Approximate values: calculated results with some random noise added.

The hole barrier from the lower sheet into the upper obtained with approximate r2SCAN+rVV10 with HSE06 band edges for MoTeS on MoSe2 (remark: this method failed a lab check: barrier for holes) is 0.09 eV.
Approximate HSE06 puts the binding energy (positive if they attract) (between neutral defects) for the (Nᵢ + Oᵢ) complex in diamond cubic Si (Fd3̄m) at about 1.03 eV.
The approximate HSE06 (Ansatz, unrelaxed, spin orbit: False) data give the segregation energy from the bulk for In_Si at the a-Ti₀.₅₀Si₀.₅₀/Si contact (plane 3, site 1, 4 Si neighbours, sample 7) as -0.94 eV.
Our approximate r2SCAN estimate of the unrelaxed work of separation for crystalline Zr3TiN4 on amorphous ZrO2 with 7 O/nm² between them (remark: a learned potential made the glass) is about 5.81 J/m².
For MoRu deposited on HfO₂ (remark: a learned potential made the glass), the approximate r2SCAN unrelaxed work of separation is 2.20 J/m².
For substitutional Si on the Al or In site at the In₀.₅Al₀.₅As/InP(001) heterointerface (1.43×10¹⁴ per cm²), we find the approximate HSE06 energy relative to the main interface site (in place of In, in the interior of In0.5Al0.5As) to be 0.33 eV.
As for the (N(S) + Nb(W)) complex in 2H-WS₂, the lowest energy found relative to the nearest pair (charge -2, 3.96 Å apart) with approximate r2SCAN comes out at -0.4 eV.
[approximate r2SCAN] The upper bound on the migration barrier (in all three dimensions) for Ti migration by the interstitial mechanism in YF3 (Pnma, orthorhombic, charge +4) is about 2.31 eV.
For the binding energy (positive if they attract) (S_P(+1) + Sn_In(+1) → S_P–Sn_In(+2)) of the (S(P) + Sn(In)) complex in zinc blende InP (F4̄3m), approximate HSE06 yields about -0.61 eV.
Estimated binding energy (positive if they attract) (O_N(+1) + v_B(-1) → O_N–v_B(0)) for O on N's site next to a vacancy of B in BN (F-43m) (approximate HSE06): about 2.33 eV.
The approximate r2SCAN+rVV10 with HSE06 band edges result for the conduction offset (film less substrate) of an AlGaAs₂(112) [zincblende (110)]/HgCdTe₂(100) [zincblende (110)] heterostructure is about 1.66 eV.
Approximate HSE06 puts the migration barrier (in all three dimensions) for Ag diffusing interstitially in In1 P1 (F4̄3m, zinc-blende, charge state +1) at about 0.8 eV.
Approximate r2SCAN+rVV10 puts the work of separation for the Li₃NbO₄(110)/BaSiO₃(001) interface at about 0.58 J/m².
At the approximate HSE06 level, the binding energy (positive if they attract) (between neutral defects) for Al on Ga's site next to Zn on Ga's site in wurtzite GaN (P63mc) is about -0.15 eV.
This section concerns the (Be(Si) + F(C)) complex in 4H-SiC, whose binding energy (positive if they attract) (between neutral defects) in approximate HSE06 is about 6.20 eV.
